Estimates, from a fitted model

Columns: ML-estimated elastic constant C44 [GPa]; ML-estimated thermal conductivity λ [W/(m K)]; ML-estimated shear modulus [gigapascals]; ML-estimated highest optical phonon frequency [cm⁻¹]
Be0.08W0.92 | 143 80 148 360
Cu2.7992Mn0.15Al0.9088Be0.142 | 69 42.2 55 375
PrNi2.4Au2.6 | 46.6 21.6 42.1 234
Mn2.2Ti0.8 | 91 11.4 79 314
Ce0.1Ge0.9O2 | 39.3 7.1 44.5 945
ZnFe2Ge2O8 | 65 4.49 64 826
CoGe0.2Si0.8Te3 | 18.5 1.48 17.9 444
Tl2W0.06Ti0.94I6 | 10.0 0.367 7.5 224